Machine-learning estimates, not calculations

{"formula": "crystalline InGaZnO4, with Ga and Zn ordered in rows", "case": "Cd replacing a Zn atom next to a Sb_Ga substitution", "xc": "estimated HSE06", "energy lowering upon pairing, Cd_Zn(0) + Sb_Ga(+2) → Cd_Zn–Sb_Ga(+2) [eV]": 0.05}